Machine-learning estimates for real and hypothetical materials (not calculations):

Within ML-r²SCAN+U, BeSn2O5 [C2/c] is found to have a highest long-wavelength LO phonon frequency ω$_{LO}$ of 967 cm-1.
Within ML-r²SCAN+rVV10, In$_{4}$Se$_{3}$S [Pmn2$_{1}$] is found to have a conduction-band effective mass along c of 0.53 m_e.